Values estimated by a neural network for real and hypothetical materials (not first-principles results).

Q: What does ML-r2SCAN give for BaMoO4 (Cmcm) (at 300 K)?
A: The four-phonon percentage of the total scattering rate of heat-carrying phonons is 24.0.

Task: estimate the ML-r²SCAN shifted to the HSE06 gap result for Ra2TiGe2O8 (P4bm).
Answer: direct optical absorption onset E_onset at 1 μm⁻¹ 5.76 eV